compound; space group; theory; Debye temperature [K]
Ba-Zn compound BaZn₂; Imma, orthorhombic; ML-r²SCAN; 138
Ta3V3SiN; P3221; ML-r²SCAN; 457
Mg5Fe4Ag8Sn; Cmmm; ML-r²SCAN; 277
BaAuGe (barium gold germanide); P6₃/mmc, hexagonal; ML-r²SCAN+rVV10; 183
Ta₃WPa₆O₂₄; R3, rhombohedral; ML-r²SCAN+U; 384
Be₂TiSe₃ (beryllium titanium selenide); Pm, monoclinic; ML-r²SCAN+rVV10; 379
Fe3Ga2Al; Imma; ML-r²SCAN; 446
Ti-Fe-Sn compound TiFe₉Sn₂; P4/mmm, tetragonal; ML-r²SCAN; 361
Y-Sc-In compound YSc₅In₂; Immm, orthorhombic; ML-r²SCAN; 324
V₄EuLiBa₃O₂₀; P1̄, triclinic; ML-r²SCAN; 320
Ca-Y-Pd compound Ca₅YPd₆; Cmmm, orthorhombic; ML-r²SCAN; 253
YPtScO6; P-31c; ML-r²SCAN; 452